Machine-learning estimates

compound & symmetry & case & functional & remark & result \\
\hline
YB$_{2}$ contact to ZnSe (001) & - & - & ML-r2SCAN with HSE06 band edges & this method failed a lab check & barrier height Φ$_{Bn}$ 0.62 eV \\
Ge$_{3}$As$_{2}$O$_{9}$ & I$\bar{4}$3m & - & ML-r2SCAN & - & ε$_{∞}$ (r2SCAN) 2.95 \\
tetragonal Nb$_{3}$Si$_{2}$ (100) on a tetragonal InGaAs$_{2}$ (100) [zincblende (110)] substrate & - & - & ML-r2SCAN+rVV10 & this method failed a lab check & ideal work of separation (W$_{sep}$) 2.34 J/m^2 \\
Ta$_{2}$Se/1L MoTe$_{2}$ & - & - & ML-r2SCAN+rVV10 & - & rigid work of separation 0.34 J/m^2 \\
EuOF & R$\bar{3}$ & Cl-on-O substitution & ML-r2SCAN with HSE06 band edges & further charges may be stable & (+/0) level relative to the valence band maximum 3.10 eV \\
GaSnTe bilayer & - & - & ML-r2SCAN+rVV10 & this method failed a lab check & work of adhesion (W$_{ad}$) 0.243 J/m^2 \\
ZnAlVO$_{4}$ & Imma & - & ML-r2SCAN+U and HSE06 & - & static k value 10.2 \\
MgSeO$_{4}$ & Cmcm & B-on-O substitution & ML-r2SCAN with HSE06 band edges & further charges may be stable & (+/0) level relative to the valence band maximum 3.50 eV \\
Ca7In2Os7C11 & P3m1 & (01-13) surface & ML-r2SCAN & - & vacuum work function 3.45 eV \\
Si/Al$_{0.375}$In$_{0.625}$P heterostructure on a (110) Ge substrate & - & - & ML-HSE06 + spin-orbit coupling & this method failed a lab check & valence-band edge of Si above that of In$_{0.625}$Al$_{0.375}$P 0.44 eV \\
(102) Sr$_{21}$Eu$_{2}$O$_{24}$ surface & P2/m & - & ML-r2SCAN & - & IP 3.07 eV \\
Cu$_{2}$PbO$_{4}$ & I4$_{1}$/a & Sm-on-Pb substitution & ML-DD-RSH-CAM & further charges may be stable; 4f levels left out & (+/0) level relative to the valence band maximum 0.80 eV \\
CaTiTa2O8 & C2/c & - & ML-HSE06 & - & electronic dielectric constant 4.30 \\
ThZnAsN & P4/nmm & - & ML-HSE06 & - & estimated E$_{gap}$ 1.03 eV \\
(11$\bar{2}$0) ordered Rb$_{1.5}$Na$_{0.5}$Se surface & R$\bar{3}$c & - & ML-r2SCAN+rVV10 & - & specific surface energy 0.31 J/m^2 \\
ScGa2P3 & P21/m & - & ML-r2SCAN+rVV10 & - & enthalpy of formation -0.69 eV per atom \\
CrB-type TaB (010) on a rock-salt LiF (100) substrate & - & - & ML-r2SCAN+rVV10 with HSE06 band edges & this method failed a lab check & barrier height Φ$_{Bn}$ 4.47 eV \\
Eu contact to diamond (110) & - & - & ML-r2SCAN & - & interfacial energy γ 3.36 J/m^2 \\
P63/mmc WS2(0001) on Pnna SnWO4(010) & - & - & ML-r2SCAN+rVV10 & this method failed a lab check & ideal work of separation (W$_{sep}$) 0.23 J/m^2 \\
RuOs$_{3}$Ge$_{4}$ & R3 & - & ML-r2SCAN+rVV10 & - & bulk modulus B$_{0}$ 200 GPa \\
Pa$_{2}$Fe$_{5}$SnO$_{10}$ & I4/mmm & O vacancy migration, ion charge: -2, path: the easiest & ML-r2SCAN+U on a learned potential's paths & - & migration energy barrier 0.64 eV \\
La$_{2}$NiZn$_{7}$ & P$\bar{4}$m2 & - & ML-r2SCAN & - & enthalpy of formation -0.32 eV per atom \\
Na$_{4}$W$_{5}$S$_{20}$ & P4$_{2}$/mnm & - & ML-r2SCAN & - & enthalpy of formation -0.69 eV per atom \\
melt-quenched amorphous Y$_{0.82}$Ti$_{0.18}$O$_{1.59}$ & - & - & ML-r2SCAN+rVV10 & a learned potential made the glass & mass density 4.97 g cm⁻³ \\
(111) Ba(N$_{3}$)$_{2}$ surface & Fddd & - & ML-r2SCAN & - & specific surface energy 0.26 J/m^2 \\
Hf2TiMo3Ir2 & R-3m & - & ML-r2SCAN & - & plasma frequency ω$_{p}$ 3.88 eV \\
NiPt$_{3}$Si$_{2}$ & P2$_{1}$/m & - & ML-r2SCAN & - & estimated E$_{gap}$ 0.00 eV \\
Ca$_{3}$Ga$_{6}$O$_{11}$ & Cmm2 & - & ML-r2SCAN & - & average linear thermal expansion coefficient at room temperature 6.9 ×10⁻⁶ K⁻¹ \\
Pbcn CaNb2O6(010) on Fm-3m PbSe(100) & - & - & ML-r2SCAN+rVV10 & this method failed a lab check & ideal work of separation (W$_{sep}$) 0.53 J/m^2 \\
Al$_{5}$Sn$_{2}$ & I4/m & - & ML-r2SCAN & - & estimated E$_{gap}$ 0.00 eV \\
MgPd$_{2}$AuGa$_{2}$ & P$\bar{3}$m1 & - & ML-r2SCAN & - & enthalpy of formation -0.56 eV per atom \\
Mg$_{6}$ZnVO$_{8}$ & P4/mmm & - & ML-r2SCAN+U & without LO-TO splitting & ω$_{max}$(Γ) 613 cm-1 \\